Predictions of a model fitted to DFT for known or invented materials (not simulated directly).

ML-DD-RSH-CAM predicts that N on Se's site in Ti2Co2SnSe (P-4m2) (remark: further charges may be stable) has a (−/0) defect level above the top of the valence band of 0.40 eV.